Calculated results with some random noise added

Within approximate HSE06, the C–Zr complex (CO–ZrHf) in m-HfO2 is found to have a transition level (1+/2−) above E_v of 3.03 eV.